Estimated by a model fitted to DFT

[estimated r²SCAN+rVV10] cubic Ac(110)/rhombohedral KYS₂(10-14) stack (remark: this method failed a lab check: work of separation): work of separation = 0.78 J/m²
[estimated r²SCAN+rVV10] P63/mmc Pt2Si3(10-10) on Pnnm InS(100) (remark: this method failed a lab check: work of separation): work of separation = 0.89 J/m²